{"formula": "double perovskite Sr2LuBiO6", "case": "neutral Sr vacancy, Sr-rich", "xc": "ML-r²SCAN", "formation energy [eV]": 10.03}
{"formula": "Li3Mg7Al18Zn14", "sg": "Cmcm, #63", "case": "neutral Zn vacancy, Zn-rich", "xc": "ML-r²SCAN", "formation energy [eV]": 0.20}
{"formula": "SiIrO4", "sg": "Cmmm, #65", "case": "neutral O vacancy, O-rich", "xc": "ML-r²SCAN", "formation energy [eV]": 3.80}
{"formula": "Mg4GeSe6", "sg": "Cc, #9", "case": "neutral Se vacancy, Se-rich", "xc": "ML-r²SCAN+rVV10", "formation energy [eV]": 1.68}
{"formula": "Ta2Ru5As", "sg": "Pbam, #55", "case": "neutral Ta vacancy, Ta-rich", "xc": "ML-r²SCAN", "formation energy [eV]": 3.64}
{"formula": "FeNi13Sn2", "sg": "Amm2", "case": "neutral Fe vacancy, Fe-rich", "xc": "ML-r²SCAN", "formation energy [eV]": 1.45}
{"formula": "Y4GaSe3", "sg": "Pm-3m, #221", "case": "neutral Y vacancy, Y-rich", "xc": "ML-r²SCAN+rVV10", "formation energy [eV]": 2.32}
{"formula": "Ba12La4BiP4Se4N3", "sg": "R3, #146", "case": "neutral N vacancy, N-rich", "xc": "ML-r²SCAN", "formation energy [eV]": 2.63}
{"formula": "In3ZnTe2", "sg": "Immm, #71", "case": "neutral Te vacancy, Te-rich", "xc": "ML-r²SCAN+rVV10", "formation energy [eV]": 1.79}
{"formula": "Y6Co2In", "sg": "Immm, #71", "case": "neutral In vacancy, In-rich", "xc": "ML-r²SCAN", "formation energy [eV]": 2.36}
{"formula": "CaFeVO4", "sg": "P2_1/c, #14", "case": "neutral O vacancy, O-rich", "xc": "ML-r²SCAN+U", "formation energy [eV]": 4.77}
{"formula": "TbTiTaN4", "sg": "P2_1/c, #14", "case": "neutral N vacancy, N-rich", "xc": "ML-r²SCAN", "formation energy [eV]": 1.56}